Compound & Symmetry & System & Method & Remark & Result \\
\hline
amorphous Y-Hf-O (cation ratio Y:Hf = 51:49) & - & - & ML-r2SCAN+rVV10 & a learned potential made the glass & formation energy per atom -3.77 eV per atom \\
tetragonal Ca$_{2}$Ir$_{3}$PtGa$_{4}$(112) surface & P$\bar{4}$m2 & - & ML-BEEF-vdW, on RPBE's structures & - & CO adsorption energy (BEEF-vdW) -1.97 eV \\
monoclinic KAm(NH$_{2}$)$_{4}$ & C2/c & - & ML-r²SCAN & - & electron effective mass 6.8 m₀ \\
amorphous La$_{0.6}$Zr$_{0.4}$O$_{1.03}$N$_{0.44}$ on a GaN substrate & - & - & ML-r2SCAN with hybrid band edges & a learned potential made the glass; this method failed a lab check & conduction-edge offset (La$_{0.6}$Zr$_{0.4}$O$_{1.03}$N$_{0.44}$ relative to GaN) 1.06 eV \\
orthorhombic SrMgAs$_{2}$O$_{5}$ & Pnma & - & ML-r²SCAN & - & formation energy -2.17 eV per atom \\
hexagonal SrAs(10$\bar{1}$0) deposited on cubic Ar(100) & - & - & ML-r2SCAN+rVV10 with HSE06 band edges & - & VBM of SrAs relative to Ar 7.04 eV \\
Sm3Ga5O12 & Ia-3d & Sm vacancy, in the growth that favours it most & ML-r2SCAN with HSE06 band edges & further charges may be stable & E$_{form}$ (E$_{F}$ at midgap) 3.75 eV \\
orthorhombic La$_{4}$Pt$_{7}$ & C222 & - & ML-r²SCAN & - & estimated E$_{g}$ 0.00 eV \\
orthorhombic CsLi$_{2}$I$_{3}$ & Pnma & - & ML-r²SCAN & - & compression modulus 11.9 GPa \\
Cu2BeGeS4 & I-42m & (001) surface, from the bulk band edges & ML-r²SCAN & - & ionization potential (IP) 4.50 eV \\
Ta41Si23 & P422 & (211) surface & ML-r²SCAN & - & surface formation energy 2.57 J m-2 \\
amorphous B74Sn26 oxide & - & - & ML-r2SCAN+rVV10 & a learned potential made the glass & formation energy per atom -2.25 eV per atom \\